Learned estimates of DFT results for real and hypothetical materials

ML-r2SCAN predicts that NbCoSi2 (P1) has a mean atomic volume of 13.2 Å3/atom.
ML-r2SCAN+SOC predicts that Hg2SeO2F2 (P2/c) has a spin splitting of the conduction band of 0.0 meV.
ML-r2SCAN predicts that Sm2Co3Ge5 (Cmcm) has a B/G of 1.92.
ML-r2SCAN+U predicts that Cs2CrOF5 (Cmcm) has a band-gap shift per unit pressure of -4 meV/GPa.
ML-r2SCAN predicts that LaZnO2 (P-3m1) has a normal-incidence reflectance below the band gap of 0.149.
ML-r2SCAN predicts that Ba3SO6 (P21/c) (at 300 K) has a Λ_median of heat-carrying phonons of 2.55 nm.
ML-r2SCAN+rVV10 and r2SCAN predicts that InGa3Se4 (P6_3mc) has a conduction-band Fröhlich electron–phonon coupling constant of 0.265.
ML-r2SCAN predicts that Zr2HfGa9 (P4/mmm) has a largest principal value of ω_p of 6.56 eV.
ML-r2SCAN+U predicts that BaNi3V2O8(OH)2 (R-3m) has a separation between the lowest conduction band and the next one of the same spin of 0.00 eV.
ML-r2SCAN predicts that Sc4Tl3Te2As4Se (P1) has an electrical resistivity times electron MFP of 48.1 ×10⁻¹⁶ Ω m².
an ML model of an independent-particle absorption spectrum (r2SCAN+rVV10, shifted to HSE06's gap) predicts that SrCa8Ta2As4O6 (Pmmn) has a n at 589 nm of 2.85.
ML-r2SCAN gives La2Ir3Si (R-3m) an electronic DOS at the Fermi energy of 0.534 per eV per atom.
ML-r2SCAN gives PdZnAl (I4mm) a hydrostatic bulk modulus of 141 GPa.
ML-r2SCAN predicts that Sr3In4O9 (Pmmn) has a highest polar longitudinal optical phonon frequency of 652 cm-1.
ML-r2SCAN+rVV10 gives Sc2V4SnTe (Pmmm) an energy change from FM to the most stable non-FM ordering of -106 meV per magnetic atom.
ML-r2SCAN predicts that Ta2Mn13Co8B6 (Fm-3m) has a magnitude of the spin polarization at the Fermi level of 24.8 %.